# ML estimates for real and hypothetical materials (not calculations)

Crystal & Space group & Case & Theory & Remark & Result \\
\hline
Ba2CdWV2F14 & C2/c & - & ML-HSE06 & - & estimated E$_{gap}$ 2.3 eV \\
β-Ga$_2$O$_3$(010)/NiGe interface & - & - & ML-r2SCAN & - & interface energy 1.7 J m-2 \\
Nb$_3$B$_8$Mo$_9$C$_{20}$ & P4/mbm & - & ML-r2SCAN & - & ρ(300 K) 40 micro-ohm cm \\
Co(10-10) [P6$_3$/mmc]/CdS(110) [F-43m] Schottky contact & - & - & ML-r2SCAN+rVV10 with HSE06 band edges & this method failed a lab check & Schottky barrier Φ$_n$ 0.0 eV \\
Li2HfO3 & Pnma & - & ML-HSE06 & - & estimated E$_{gap}$ 6.1 eV \\
Fe3Sn on 3C-SiC(001) & - & - & ML-r2SCAN with HSE06 band edges & this method failed a lab check & Schottky barrier Φ$_n$ 0.4 eV \\
ML WSe$_2$ contacted by TaC(100) & - & - & ML-r2SCAN+rVV10 with HSE06 band edges & this method failed a lab check & Schottky barrier Φ$_n$ 0.3 eV \\
amorphous 43HfO$_2$·41WO$_3$·16SrO & - & - & ML-r2SCAN+rVV10 & a learned potential made the glass & energy of formation -3.0 eV/atom \\
ScNi$_4$Ag & F-43m & - & ML-r2SCAN & - & bulk modulus K 166 GPa \\
Mg$_2$SeS & R3m & neutral vacancy on the Se sublattice, Se-rich & ML-HSE06 & - & defect formation enthalpy ΔH$_f$ 4.5 eV \\
PbF$_4$(001) [I4/mmm] on a MgPSe$_3$(0001) [R-3] substrate & - & - & ML-r2SCAN+rVV10 & this method failed a lab check & interfacial work of separation 0.3 J m-2 \\
Al(111) [Fm-3m] on a Pd$_2$Si(0001) [P-62m] substrate & - & - & ML-r2SCAN+rVV10 & this method failed a lab check & interfacial work of separation 3.0 J m-2 \\
amorphous 72.6SiO$_2$·27.4Sc$_2$O$_3$ & - & - & an ML model of a learned potential & - & density ρ 2.8 g/cm^3 \\
Al$_2$SiO$_5$ & P-1 & Mg-for-Al substitution, in the growth that favours it most & ML-r2SCAN with HSE06 band edges & further charges may be stable & formation energy with the Fermi level at midgap -0.5 eV \\
Mg & Fm-3m & dilute Zn solute & ML-r2SCAN & - & dissolution energy from the elemental solute 0.0 eV \\
ML PtSe$_2$ contacted by NiSi$_2$(110) & - & - & ML-r2SCAN+rVV10 & - & unrelaxed work of adhesion 0.5 J m-2 \\